# Properties predicted by machine learning for materials that may not exist

NaIn(IO3)4 (P21/c), (100) surface, from the bulk band edges; ML-r2SCAN; ionization potential 7.7 eV
BaCa2S4Sn (110) surface (Imma, No. 74), from the bulk band edges; ML-HSE06; ionization potential 4.4 eV
CaScCF (P63mc), (30-31) surface, from the bulk band edges; ML-r2SCAN; ionization potential 3.0 eV
CdLi2Se4Sn (102) surface (I-42m, No. 121), from the bulk band edges; ML-HSE06; ionization potential 6.5 eV
Ca4FeO6 (10-11) surface (R-3c, No. 167), from the bulk band edges; ML-r²SCAN+U; ionization potential 4.3 eV
CsO3U (100) surface (Pm-3m, No. 221), from the bulk band edges; ML-HSE06; ionization potential 4.1 eV
Ba2GaNaS4 (001) surface (P21/m, No. 11), from the bulk band edges; ML-r²SCAN+rVV10; ionization potential 4.1 eV
Mg2O10Ta2U (001) surface (P-1, No. 2), from the bulk band edges; ML-r2SCAN; ionization potential 7.7 eV